orthorhombic Cu3AsTe4 in Pmn21, #31 by ML-DFT-r2SCAN -> plasma energy 1.81 eV
YCr2Co3N6 in P3221 by ML-r²SCAN, from the Fermi surface -> average plasma frequency 0.92 eV
rhombohedral Y3Rh3Sb in R-3m, #166 by ML-DFT-r2SCAN -> plasma energy 3.07 eV
Zn2LaAu2 in P42/mnm by ML-DFT-r2SCAN -> Drude plasma frequency calculated with r2SCAN 4.05 eV